{"compound": "melt-quenched amorphous BCNH (atomic ratio B:C:N:H = 17:59:10:14, 2.744 g/cm3)", "method": "ML-r²SCAN+rVV10", "remark": "a learned potential made the glass", "formation energy [eV/atom]": 0.3}
{"compound": "tetragonal CaMoO4 (001) with an orthorhombic YCuS2 (100) overlayer, lattice match 2", "method": "ML-r²SCAN+rVV10 with HSE06 band edges", "valence offset (film less substrate) [eV]": 3.3}
{"compound": "monoclinic Sb2Se2SnTe2", "space_group": "#5", "method": "ML-DFT-r2SCAN", "electronic permittivity by r2SCAN": 30}
{"compound": "TiSb on diamond(001)", "method": "ML-r²SCAN with HSE06 band edges", "remark": "this method failed a lab check", "electron barrier [eV]": 3.9}
{"compound": "monoclinic As2Fe2Ru8Si3Ti5", "space_group": "#12", "method": "ML-r²SCAN+rVV10, quasi-harmonic to first order", "mean linear thermal expansion at 300 K by r2SCAN [10⁻⁶/K]": 7}
{"compound": "monoclinic C4Sc4Ta", "space_group": "#12", "method": "ML-DFT-r2SCAN", "bulk modulus [GPa]": 151}
{"compound": "monoclinic Ga7Ge4O22RhSr2", "space_group": "#6", "system": "Ga_{Ge} defect", "method": "ML-DFT-HSE06", "remark": "further charges may be stable", "transition level above valence band (0/-1) [eV]": 0.8}
{"compound": "melt-quenched amorphous silicon yttrium oxynitride (Si0.51Y0.49O0.952N0.535)", "method": "an ML model of a learned potential", "density [g/cm³]": 4.1}
{"compound": "monoclinic Ag3Br2Cl6Tc", "space_group": "#12", "method": "ML-r²SCAN+rVV10", "energy of formation [eV/atom]": -0.7}
{"compound": "melt-quenched amorphous HfTeOx (Hf:Te = 62:38)", "method": "ML-r²SCAN+rVV10", "remark": "a learned potential made the glass", "density [g/cm³]": 7.5}
{"compound": "crystalline MoTiN2 electrode on amorphous HfO2", "method": "ML-DFT-r2SCAN", "remark": "a learned potential made the glass", "unrelaxed work of separation [J/m²]": 2.0}
{"compound": "orthorhombic B4Rh8Sb5", "space_group": "#65", "system": "Vac_{Sb}^{×} defect, Sb-rich", "method": "ML-DFT-r2SCAN", "defect formation energy [eV]": 1.2}